Machine-learning estimates, not calculations

* tetragonal CrO2 (110)/hexagonal NaO (10-10) interface: ML-r²SCAN+rVV10 (remark: this method failed a lab check: work of separation) work per unit area to separate the interface into two free surfaces 2 J/m2
* Im-3m Cr(110) on P42/mnm CrO2(101): ML-r²SCAN+rVV10 work per unit area to separate the interface into two free surfaces 3.6 J/m2
* body-centered tetragonal In (001)/rhombohedral AgScO2 (0001) interface: ML-r²SCAN+rVV10 (remark: this method failed a lab check: work of separation) work per unit area to separate the interface into two free surfaces 2.3 J/m2
* Fm-3m GdSb(100) on Fm-3m Fe3Al(110): ML-r²SCAN+rVV10 work per unit area to separate the interface into two free surfaces 2.2 J/m2
* rock-salt NdS (100)/cubic TiRu (110) interface: ML-r²SCAN+rVV10 work per unit area to separate the interface into two free surfaces 2.1 J/m2
* fcc Ni (111)/hexagonal YCu5 (0001) interface: ML-r²SCAN+rVV10 work per unit area to separate the interface into two free surfaces 3.9 J/m2
* Na(110) on Y2Si2O7(110) (thortveitite structure): ML-r²SCAN+rVV10 (remark: this method failed a lab check: a work of adhesion's change between two substrates) reversible work per unit area to separate the interface into two free surfaces 0.6 J/m2
* C2/m Pt3Si(110) on Fm-3m HfO2(111): ML-r²SCAN+rVV10 (remark: this method failed a lab check: work of separation) work per unit area to separate the interface into two free surfaces 1 J/m2
* tetragonal MnPd (001)/cubic DyH2 (110) interface: ML-r²SCAN+rVV10 work per unit area to separate the interface into two free surfaces 2 J/m2
* tetragonal MoO2 (100)/tetragonal PbTiO3 (100) interface: ML-r²SCAN+rVV10 (remark: this method failed a lab check: work of separation) work per unit area to separate the interface into two free surfaces 0.9 J/m2
* hexagonal Be (10-10)/trigonal HfS2 (0001) interface: ML-r²SCAN+rVV10 (remark: this method failed a lab check: work of separation) work per unit area to separate the interface into two free surfaces 0.5 J/m2
* P21/m ZrTe3(001) on I-42d CdSiAs2(101): ML-r²SCAN+rVV10 (remark: this method failed a lab check: work of separation) work per unit area to separate the interface into two free surfaces 0.3 J/m2
* cubic CoSi2 (110)/B20 PdGa (100) interface: ML-r²SCAN+rVV10 work per unit area to separate the interface into two free surfaces 2.5 J/m2
* tetragonal MgF2 (110)/cubic PbTe (110) interface: ML-r²SCAN+rVV10 work per unit area to separate the interface into two free surfaces 0.5 J/m2
* Cu (111) coating on Si-terminated RuSi (111): ML-r²SCAN+rVV10 (remark: this method has passed no lab check, and failed one on pairs that react) reversible work per unit area to separate the interface into two free surfaces 3.2 J/m2
* tetragonal CoSn2 (100)/hexagonal MgB2 (10-10) interface: ML-r²SCAN+rVV10 work per unit area to separate the interface into two free surfaces 1.9 J/m2